Machine-learning estimates, not calculations

F-43m GaSb (111)B grown on R3m Sb2TeSe2 (0001)
functional: estimated r²SCAN+rVV10
ideal work of separation (W_sep): 0.2 J m-2

Fm-3m ZrB12 (100) grown on Cmc21 Bi2GeO5 (100)
functional: estimated r²SCAN+rVV10
remark: this method failed a lab check: work of separation
ideal work of separation (W_sep): 2.5 J m-2

P63/mmc Re (0001) grown on I4/mmm In (101)
functional: estimated r²SCAN+rVV10
ideal work of separation (W_sep): 2.9 J m-2

P6/mmm NbAu2 (10-11) grown on P63mc GaN (0001)B
functional: estimated r²SCAN+rVV10
remark: this method failed a lab check: work of separation
ideal work of separation (W_sep): 2.3 J m-2

P6/mmm ScB2 (10-11) grown on Fm-3m TiN (100)
functional: estimated r²SCAN+rVV10
ideal work of separation (W_sep): 1.8 J m-2

P-3m1 Sc2C (0001) grown on Pnma SrNbO3 (010)
functional: estimated r²SCAN+rVV10
ideal work of separation (W_sep): 2.2 J m-2

Pm-3m ScPt3 (100) grown on Fm-3m NaBr (110)
functional: estimated r²SCAN+rVV10
remark: this method failed a lab check: work of separation
ideal work of separation (W_sep): 0.7 J m-2

Fm-3m Co2FeGa (100) grown on R-3m PtCoO2 (0001)
functional: estimated r²SCAN+rVV10
ideal work of separation (W_sep): 5.8 J m-2

SrF2 (110) (fluorite type) covered by Zr (0001)
functional: estimated r²SCAN+rVV10
remark: this method failed a lab check: a work of adhesion's change between two substrates
separation work: 0.9 J m-2

Li(110) on KBr(110) (rock salt structure)
functional: estimated r²SCAN+rVV10
remark: this method failed a lab check: a work of adhesion's change between two substrates
separation work: 0.4 J m-2

I41/a SrWO4 (001) grown on Pm-3m SrTiO3 (110)
functional: estimated r²SCAN+rVV10
ideal work of separation (W_sep): 0.8 J m-2

P6/mmm ZrB2 (11-20) grown on Pnma MoGe2 (101)
functional: estimated r²SCAN+rVV10
ideal work of separation (W_sep): 3.8 J m-2